Estimates, from a fitted model

In contrast, Ba0.64Sr0.36TiO3 (No. 221) has an ML-estimated lattice constant a of 3.918 angstroms.